{"formula": "Li₄₀Ge₃Pd₂S₃₀", "sg": "Cmmm", "xc": "ML-r2SCAN", "shear modulus [GPa]": 24.0}
{"formula": "C₈H₁₄N₂O₅", "sg": "Cc", "xc": "ML-r2SCAN", "shear modulus [GPa]": 7.9}
{"formula": "Fe4BeSi2B", "sg": "I4/mcm", "xc": "ML-r2SCAN", "shear modulus [GPa]": 110}
{"formula": "Ga₄Ir₃NiZr₂", "sg": "P4̄m2", "xc": "ML-r2SCAN", "shear modulus [GPa]": 32.2}
{"formula": "AgZr₃O", "sg": "Cmcm", "xc": "ML-r2SCAN", "shear modulus [GPa]": 60}
{"formula": "RbOs2O8", "sg": "P-1", "xc": "ML-r2SCAN+rVV10", "shear modulus [GPa]": 9.9}
{"formula": "MnMo3B5", "sg": "Cmcm", "xc": "ML-r2SCAN", "shear modulus [GPa]": 198}
{"formula": "SrRu2Te5", "sg": "I4/mcm", "xc": "ML-r2SCAN", "shear modulus [GPa]": 27.1}
{"formula": "Ti4MnAl3Zn8", "sg": "P4/mmm", "xc": "ML-r2SCAN", "shear modulus [GPa]": 70}
{"formula": "Ag₆Ba₂₁O₂₆", "sg": "Immm", "xc": "ML-r2SCAN", "shear modulus [GPa]": 33.8}
{"formula": "PtMnO₄", "sg": "P2₁2₁2", "xc": "ML-r2SCAN+U", "shear modulus [GPa]": 117}
{"formula": "Zr3Ta3NbPtO16", "sg": "C2", "xc": "ML-r2SCAN", "shear modulus [GPa]": 78}